README: all listed values are machine-learned estimates of what the stated method would give and should not be cited as calculations or measurements. Some random noise has been added.

The entry for W at a site normally held by Si directly beside the Ba-on-Si substitution in silicon records the ML-estimated HSE06 pair dissociation energy (energy needed to split the neutral pair into isolated neutral defects) as about 2.83 eV.
For the segregation energy (best interface site versus semiconductor bulk, negative values favour pile-up) of an interstitial Zr atom at the interface of Si(001) with an overlayer of Nb3Rh (remark: an idealized interface), ML-estimated r2SCAN yields -2.38 eV.
We consider Mn on a host lattice site with an extra Na atom between lattice sites as its nearest neighbour in silicon, for which the ML-estimated HSE06 complex binding energy (sum of the two neutral formation energies minus that of the neutral pair) is 1.37 eV.
Turning to an interface holding 0.09 ML of B between TiN(001) and FeB-type HfSi(111) (remark: this method has passed no lab check, and failed one on pairs that react), the ML-estimated r2SCAN+rVV10 work of separation amounts to 2.02 J/m2.
Using ML-estimated HSE06, we find that the total complex binding energy (summed formation energies of the neutral constituents minus that of the neutral cluster) for a single MgC2V defect in germanium is 2.61 eV.
If you need the energy of segregation (dopant at the optimal interface site minus dopant in the semiconductor) for substitutional C on the Si site located at the Si(110)/VN boundary (remark: an idealized interface), ML-estimated r2SCAN gives about -0.05 eV.
